# A fitted model's guesses for possibly hypothetical materials

Within ML-HSE06+SOC, the Cd0.875Zn0.125Se/Zn0.625Cd0.375S heterojunction grown on Zn0.25Cd0.75Se(001) (remark: this method failed a lab check) is found to have a valence band offset E_v(Zn0.125Cd0.875Se) − E_v(Cd0.375Zn0.625S) of 0.25 eV. Within ML-r2SCAN, melt-quenched amorphous Si0.71Ta0.29OxNy (N/(N+O) = 0.28) (remark: a learned potential made the glass) is found to have a predicted E_gap (incl. tail states) of 2.47 eV. MoSe2(0001) (P63/mmc)/BaMg2As2(10-11) (P-3m1) was studied in ML-r2SCAN+rVV10 (remark: this method failed a lab check), where its work of separation (WoS) equals 0.41 J/m^2. Mg3Ti4(PO4)6 (P-1) was studied in ML-r2SCAN+U, where its bulk modulus B_0 equals 111 GPa. Within ML-r2SCAN with HSE06 band edges, a La-for-Nb substitution (La_Nb) in NaPr2NbO6 (P21/c) (remark: further charges may be stable; 4f levels left out) is found to have a (0/−) CTL above the VBM of 1.19 eV. CeHg3PS2F9 (C2/c) was studied in ML-r2SCAN+rVV10, where its m_h* equals 1.80 mₑ. A Tm-for-Zn substitution (Tm_Zn) in ZnP3Br2 (I-42d) was studied in an ML model of the study of a defect (r2SCAN+rVV10, against HSE06's band edges, with one trapped carrier's self-interaction removed) (remark: further charges may be stable), where its formation energy of the defect with the Fermi level at mid-gap, under growth conditions that favour it equals 2.02 eV. ScPdZnGa (F-43m) was studied in ML-r2SCAN, where its predicted band gap equals 0.00 eV. K3CrH6 (Fm-3m) was studied in ML-HSE06, where its predicted band gap equals 4.77 eV. HgAg2SnSe3S(001) surface (Cm) was studied in ML-r2SCAN+rVV10, where its E_surf equals 0.35 J/m^2. Be2Ge2As5P13(10-1) surface (C2/c) was studied in ML-r2SCAN+rVV10, where its IP equals 5.28 eV. Within ML-r2SCAN, Ca2CuZn (Amm2) is found to have a bulk modulus B_0 of 36.4 GPa. Within an ML model of the study of a defect (r2SCAN, against HSE06's band edges), H in an interstitial position (H_i) in Y2Si2O7 (P21/c) (remark: further charges may be stable) is found to have a formation energy of the defect with the Fermi level at mid-gap, under growth conditions that favour it of 1.31 eV. A Li-for-Zn substitution (Li_Zn) in Zn4Te3Se (P-43m) (at the chemical potential limit most favorable to the defect) was studied in ML-r2SCAN+rVV10 with HSE06 band edges (remark: further charges may be stable), where its formation energy ΔE_f with the Fermi level at the center of the bandgap equals -0.07 eV. NaLaBiSbTe6(100) surface (P21) was studied in ML-r2SCAN, where its E_surf equals 0.20 J/m^2. TiSnIrSi (I-4m2) was studied in ML-r2SCAN, where its bulk modulus B_0 equals 147 GPa. TiRh3 on InGaP2(001) was studied in ML-r2SCAN, where its γ_int equals -0.26 J/m^2. HoGaS3 (Pnma) was studied in ML-G0W0 with spin-orbit coupling (remark: 4f levels left out), where its predicted band gap equals 3.32 eV. A Th-on-N antisite (Th_N) in Th3As2N2 (R-3m) was studied in an ML model of the study of a defect (r2SCAN, against HSE06's band edges, with one trapped carrier's self-interaction removed) (remark: further charges may be stable), where its formation energy of the defect with the Fermi level at mid-gap, under growth conditions that favour it equals 4.02 eV. Within an ML model of a dielectric-dependent hybrid+SOC, the β-Ga1.75In0.25O3/β-Ga1.25Al0.75O3 heterojunction grown on β-Al1.5In0.25Ga0.25O3(010) (remark: this method failed a lab check) is found to have a valence band offset E_v(β-In0.25Ga1.75O3) − E_v(β-Al0.75Ga1.25O3) of -0.01 eV. Sc8C3P2 (C2/m) was studied in ML-r2SCAN, where its formation enthalpy equals -0.91 eV/atom. Within ML-r2SCAN, the interface between Mo2N and ZnTe(001) is found to have a γ_int of 1.15 J/m^2. Within an ML model of the study of adsorption in HSE06 (starting from r2SCAN+rVV10's structures), LaC6(10-12) surface (P63/mmc) is found to have an E_ads(S) from HSE06 of -1.80 eV. Within ML-r2SCAN with HSE06 band edges, a C self-interstitial (C_i) in C18H18O4S2 (C2) (at the chemical potential limit most favorable to the defect) (remark: further charges may be stable) is found to have a formation energy ΔE_f with the Fermi level at the center of the bandgap of 2.96 eV.